A fitted model's guesses for possibly hypothetical materials (not calculations):

Y4AgGa3 in P63/mmc by ML-DFT-r2SCAN => predicted band gap 0.00 eV
AlS in R3m, N_i defect by an ML model of the study of a defect (r2SCAN+rVV10, against HSE06's band edges) (remark: further charges may be stable) => defect's formation energy in mid-gap, under the growth that favours it 2.77 eV
Y6MnAl19Ag6Pt4 in Immm, (012) surface by ML-DFT-r2SCAN => work function 4.01 eV
Ir(110) contact to ML MoSSe (S side down) by ML-r2SCAN+rVV10 => unrelaxed work of separation 1.93 J/m²
SrV2(Sb2I7)2 in P-1, at 300 K by ML-r2SCAN+U => isotopically pure lattice thermal conductivity 0.41 W/(m K)
bilayer As2S3 by ML-r2SCAN+rVV10 (remark: this method failed a lab check) => work of separation 0.261 J/m²
Pd on Si(111), with segregated H by ML-DFT-r2SCAN => interface energy -3.80 J/m²
(0 0 1) LiBa2Ge surface in R3m by ML-DFT-r2SCAN => work function 2.30 eV
P63/mmc SrIn2P2(0001)/P212121 KAs(010) junction by ML-r2SCAN+rVV10 with HSE06 band edges => valence offset (film less substrate) 0.30 eV
(10-13) Mn2ThO6 surface in P-31m by ML-r2SCAN+U => surface energy 1.36 J/m2
Au(111) contact to ML PdSe2 by ML-r2SCAN+rVV10 with HSE06 band edges (remark: this method failed a lab check) => electron barrier 0.87 eV
CaBi4P4Se in R3m by ML-DFT-r2SCAN => electron effective mass 0.186 m_e
Mn2V6Ge3Ir5 in F-43m by ML-DFT-r2SCAN (remark: without LO-TO splitting) => highest zone-center phonon 303 cm-1
CdSc2S4 in Fd-3m, Sc_Cd defect by ML-r2SCAN with HSE06 band edges (remark: further charges may be stable) => transition level above valence band (+1/0) 2.01 eV
Pm-3m RuAl(110)/Pnma LaScO3(100) by ML-r2SCAN+rVV10 with HSE06 band edges (remark: this method failed a lab check) => electron barrier 2.33 eV
BaCeCuS3 in Cmcm, evaluated at temperature T = 300 K by ML-r2SCAN+rVV10 => isotopically pure lattice thermal conductivity 2.39 W/(m K)
Ta2AlC on Ge(110) by ML-r2SCAN with HSE06 band edges (remark: this method failed a lab check) => electron barrier 0.36 eV
Ba4GeTe2 in I-42d, Ge_Te defect by ML-DFT-HSE06 (remark: further charges may be stable) => transition level above valence band (+1/0) 0.23 eV
Fe2CaO4 in P21/c, temperature: 300 by ML-DFT-r2SCAN => mean lattice thermal conductivity with one isotope of each element at 300 K by the Boltzmann equation in r2SCAN 2.43 W/(m K)
SrS in Fm-3m, Na_Sr defect, under the most favorable growth conditions for the defect by ML-r2SCAN+rVV10 with HSE06 band edges (remark: further charges may be stable) => formation energy with Fermi level in mid gap -0.09 eV
Lu2MgNi2Pt2O11 in I41/a by ML-DFT-HSE06 => static dielectric constant 18.1
H8C9N12O3 in P2 by ML-r2SCAN+rVV10 => shear modulus 8.5 GPa
Mg4B6O12Te in I-43m by ML-DFT-HSE06 => predicted band gap 6.58 eV
Nb8Si8Ni19 in R-3m by ML-DFT-r2SCAN => mean linear thermal expansion at 300 K 8.3 ppm/K
Fm-3m Co(111)/I4/mmm SrO2(001) junction by ML-r2SCAN+rVV10 (remark: this method failed a lab check) => work of separation 2.97 J/m²
ordered Ba0.5Sr0.5F2 in R-3m by ML-DFT-r2SCAN => static dielectric constant 7.2
Nd4PdS3 in P4/mmm by ML-DFT-r2SCAN (remark: 4f levels left out) => predicted band gap 0.00 eV
PbGeO4 in Pbcn by ML-DFT-r2SCAN (remark: without LO-TO splitting) => highest zone-center phonon 746 cm-1
Fd-3m MgCu2(100)/R-3m Ba2NF(10-14) junction by ML-r2SCAN+rVV10 (remark: this method failed a lab check) => work of separation 1.31 J/m²
V(110) on top of SrMoO4(001) by ML-r2SCAN+rVV10 with HSE06 band edges => electron barrier 0.68 eV
HfTe2 contact to ML SnO by ML-r2SCAN+rVV10 with HSE06 band edges (remark: this method failed a lab check) => electron barrier 2.63 eV
Y5In3O12 in I-4m2 by ML-TASK => predicted band gap 3.68 eV